Estimated by a model fitted to DFT

estimated HSE06 run on bixbyite In2O3, complex of aluminum replacing an indium atom and beryllium at an indium site (remark: shallow levels aren't counted) finished: energy of the +1/0 transition above the valence band top = 0.99 eV
ML-estimated HSE06 run on 4H-SiC, Lu_Si + V_Si complex in charge state -2 finished: hopping barrier for long-range diffusion = 3.7 eV
ML-HSE06 run on HfZrO4 (space group Pc), nearest-neighbour pair of C occupying one O site and Li substituting for Hf, an ordered alloy (remark: shallow levels aren't counted) finished: (0/-1) level measured from the valence band maximum = 3.75 eV
ML-r2SCAN run on TiO2, Ti-site Y with an adjacent Ti vacancy in the -5 charge state, rutile finished: hopping barrier for long-range diffusion = 2 eV
surrogate r2SCAN run on BeO, +2 state of the Se_O-V_O pair, wurtzite finished: migration barrier = 4.22 eV
ML-predicted HSE06 run on cubic ZnTe, Sn substituting for Zn next to a C interstitial (remark: shallow levels aren't counted) finished: +1/0 ionization level above the VBM = 0.64 eV
ML-estimated HSE06 run on Ge, vacancy-assisted Li on Ge sites (with V_Ge) with charge +1, diamond-cubic finished: activation energy for migration = 1.1 eV
estimated HSE06 run on zinc-blende GaAs, missing As atom next to a Li_i interstitial finished: binding energy for v_As(+1) + Li_i(+1) → v_As–Li_i(+2) = 0.24 eV
estimated HSE06 run on zinc-blende BAs, Cu_B-K_B pair (remark: shallow levels aren't counted) finished: energy of the 0/-1 transition below the conduction band bottom = 1.17 eV
ML-estimated HSE06 run on zinc-blende GaP (space group F-43m), Re_Ga substitution paired with a nitrogen atom at an interstitial site (remark: shallow levels aren't counted) finished: E(+1/0) − E_VBM = 1.03 eV
ML-predicted HSE06 run on monoclinic HfO2, C_i-F_i complex finished: neutral complex dissociation energy = 2.82 eV
ML-estimated r2SCAN run on Y2O3 (space group Ia-3), W atom at an interstitial site with charge +4, bixbyite finished: migration energy = 2.24 eV
ML-predicted r2SCAN run on rutile GeO2, C substituting O and migrating via a O vacancy in the -2 charge state finished: migration barrier = 3.58 eV
estimated HSE06 run on fluorite CaF2, O occupying one F site next to Ta occupying one Ca site finished: binding energy (positive if they attract) (O_F(0) + Ta_Ca(+3) → O_F–Ta_Ca(+3)) = 0.43 eV
surrogate HSE06 run on α-Al2O3, Ta on Al's site next to interstitial Mn finished: complex binding energy, Ta_Al(+2) + Mn_i(+3) → Ta_Al–Mn_i(+5) = -1.99 eV
ML-predicted HSE06 run on diamond, Ca_C-Cl_i pair finished: energy lowering upon pairing, Ca_C(+1) + Cl_i(+1) → Ca_C–Cl_i(+2) = 2.38 eV
surrogate HSE06 run on monoclinic ZrO2 (space group P21/c), V_Zr-Mn_i pair finished: complex binding energy for total charge -2 = 4.08 eV
ML-predicted HSE06 run on zinc-blende AlAs (space group F-43m), complex of the F-on-As substitution and one Mg atom in place of a host Al atom at nearest-neighbour separation (remark: shallow levels aren't counted) finished: 0/-1 thermodynamic level (from VBM) = 1.34 eV
surrogate HSE06 run on bulk hexagonal BN, first-neighbour pair formed by one Ga atom in place of a host N atom and one Cl atom in place of a host N atom (remark: shallow levels aren't counted) finished: 0/-1 charge-state transition energy above the VBM = 4.89 eV
surrogate HSE06 run on silicon, S substituting for Si next to the Re-on-Si substitution finished: fixed-charge binding energy for Re_Si(0) + S_Si(0) → Re_Si–S_Si(0) = 1.63 eV
ML-r2SCAN run on GaN (space group P63mc), mobile interstitial Au, q = -1, wurtzite finished: migration energy = 0.81 eV
estimated HSE06 run on wurtzite AlN (space group P63mc), Ag_Al substitution paired with silicon in place of one aluminum atom finished: association energy for Ag_Al(-1) + Si_Al(+1) → Ag_Al–Si_Al(0) = 0.78 eV
ML-predicted r2SCAN run on InGaZnO4, B atom at an interstitial site in charge state +1, ordered crystalline finished: diffusion barrier = 1.28 eV
ML-predicted HSE06 run on β-Ga2O3, substitutional P on the Ga sublattice beside Ca replacing a Ga atom (remark: shallow levels aren't counted) finished: +1/-1 level relative to the VBM = 4.04 eV